Machine-learning estimates, not calculations

With surrogate r2SCAN+rVV10, we obtain for rhombohedral Ni3S2(10-11)/cubic InSb(100) (remark: this method failed a lab check: work of separation) a work of separation of 0.81 J/m².

Calculations on hexagonal Ta5N6(0001)/tetragonal InGaSb2(100) [zincblende (110)] with surrogate r2SCAN+rVV10 (remark: this method failed a lab check: work of separation) yield a work of separation of 1.91 J/m².

Calculations on tetragonal Sn(100)/tetragonal CuAlS2(101) with surrogate r2SCAN+rVV10 (remark: this method failed a lab check: work of separation) yield a work of separation of 0.53 J/m².

Calculations on cubic LuNiSb(100)/trigonal MgCl2(0001) with surrogate r2SCAN+rVV10 yield a work of separation of 0.4 J/m².